Ti3Mg on amorphous HfO2 with 7 O/nm² between them by ML-DFT-r2SCAN (remark: a learned potential made the glass; this method failed a lab check) => effective work function 3.45 eV
amorphous HfO2 with a crystalline TiWN2 metal gate, with 4.5 O/nm² at the interface by ML-DFT-r2SCAN (remark: a learned potential made the glass; this method failed a lab check) => effective work function 4.89 eV
PtSc on amorphous HfO2 with 7 O/nm² between them by ML-DFT-r2SCAN (remark: a learned potential made the glass; this method failed a lab check) => effective work function 4.02 eV
amorphous HfO2 with a Cu3Mo metal gate by ML-DFT-r2SCAN (remark: a learned potential made the glass; this method failed a lab check) => effective work function 3.97 eV
amorphous ZrO2 with an Os metal gate by ML-DFT-r2SCAN (remark: a learned potential made the glass; this method failed a lab check) => effective work function 4.48 eV
amorphous Al2O3 with a PbTa metal gate by ML-DFT-r2SCAN (remark: a learned potential made the glass; this method failed a lab check) => effective work function 4.31 eV
amorphous Al2O3 with a crystalline IrZr metal gate, with 7 O/nm² at the interface by ML-DFT-r2SCAN (remark: a learned potential made the glass; this method failed a lab check) => effective work function 4.15 eV
largely disordered Mg3Mo on amorphous ZrO2 by ML-DFT-r2SCAN (remark: a learned potential made the glass; this method failed a lab check) => effective work function 3.53 eV
Zr3In on amorphous HfO2 with 4.5 O/nm² between them by ML-DFT-r2SCAN (remark: a learned potential made the glass; this method failed a lab check) => effective work function 3.61 eV
Ti3Sb on amorphous HfO2 by ML-DFT-r2SCAN (remark: a learned potential made the glass; this method failed a lab check) => effective work function 3.54 eV
amorphous HfO2 with an Ir3Ni metal gate, with 4.5 O/nm² at the interface by ML-DFT-r2SCAN (remark: a learned potential made the glass; this method failed a lab check) => effective work function 5.38 eV
amorphous HfSiO4 with a Tl3Tc metal gate by ML-DFT-r2SCAN (remark: a learned potential made the glass; this method failed a lab check) => effective work function 4.03 eV
crystalline ZrC on amorphous SiO2 by ML-DFT-r2SCAN (remark: a learned potential made the glass; this method failed a lab check) => effective work function 4.08 eV
amorphous ZrO2 with a NbCo metal gate by ML-DFT-r2SCAN (remark: a learned potential made the glass; this method failed a lab check) => effective work function 3.96 eV
Cr3Ca on amorphous HfSiO4 with 2 O/nm² between them by ML-DFT-r2SCAN (remark: a learned potential made the glass; this method failed a lab check) => effective work function 3.72 eV
amorphous Al2O3 with a Ta3Ti metal gate, with 4.5 O/nm² at the interface by ML-DFT-r2SCAN (remark: a learned potential made the glass; this method failed a lab check) => effective work function 3.94 eV
amorphous ZrO2 with an Ir3Ag metal gate by ML-DFT-r2SCAN (remark: a learned potential made the glass; this method failed a lab check) => effective work function 4.41 eV
amorphous Al2O3 with a Ta3Cu metal gate, with 2 O/nm² at the interface by ML-DFT-r2SCAN (remark: a learned potential made the glass; this method failed a lab check) => effective work function 4.02 eV
amorphous HfO2 with a Mn3Ta metal gate by ML-DFT-r2SCAN (remark: a learned potential made the glass; this method failed a lab check) => effective work function 3.89 eV
amorphous Al2O3 with a Pb3Ru metal gate by ML-DFT-r2SCAN (remark: a learned potential made the glass; this method failed a lab check) => effective work function 4.08 eV
amorphous Al2O3 with a crystalline MoRu metal gate by ML-DFT-r2SCAN (remark: a learned potential made the glass; this method failed a lab check) => effective work function 4.44 eV
amorphous HfO2 with a crystalline Pt3Tc metal gate by ML-DFT-r2SCAN (remark: a learned potential made the glass; this method failed a lab check) => effective work function 5.02 eV
amorphous HfSiO4 with an AlSi metal gate, with 4.5 O/nm² at the interface by ML-DFT-r2SCAN (remark: a learned potential made the glass; this method failed a lab check) => effective work function 3.96 eV
Ir3Ta on amorphous Al2O3 with 2 O/nm² between them by ML-DFT-r2SCAN (remark: a learned potential made the glass; this method failed a lab check) => effective work function 4.86 eV